Estimates, from a fitted model

# ML-estimated energy gap [eV]; ML-estimated compression modulus [GPa]; ML-estimated formation enthalpy [eV atom⁻¹]
In4Ba2Te7: 1.34, 23, -0.89
K2W2Se2O11: 3.75, 39, -1.79
Cd3Bi2(OBr4)2: 2.92, 26, -1.05
Ni5V2O10: 2.21, 150, -1.75
NaCr(IO3)4: 2.65, 36, -0.77
As4W3C20N4O22: 3.19, 15, -0.58
Cs3Sb1.47Bi0.53Br9 (P-3m1, #164): 2.44, 13, -1.31
CaH4S0.6Mo0.4O6: 4.28, 37, -1.72
Bi3SnS6: 0.96, 40, -0.36
SnBMoO6: 2.82, 80, -2.09
Sr3Li3SbP2: 1.70, 42, -1.08
KSbO2: 2.88, 28, -1.68
Sr2CaBe3O6: 6.06, 110, -3.13
K4PdBr6 (R-3c, #167): 1.81, 15, -1.57
NaLaSnS4: 2.56, 33, -1.44
MoSe0.97Te1.03: 1.15, 46, -0.52